Estimates for ideal, clean interfaces

crystal  theory  remark  work of separation (WoS) [J/m^2]
P21/c Co2Al9(001) on Fd-3m TiW(100) [bcc (100)]  ML-predicted r²SCAN+rVV10  -  4.37
hexagonal CdS(11-20) with a cubic FeNi3(100) overlayer  ML-predicted r²SCAN+rVV10  this method failed a lab check: work of separation  2.3
hexagonal Mg(0001) with an orthorhombic IrSi(011) overlayer  ML-predicted r²SCAN+rVV10  -  2.39
hexagonal Zr3Al3C5(0001) with a cubic TiRu(111) overlayer  ML-predicted r²SCAN+rVV10  -  3.37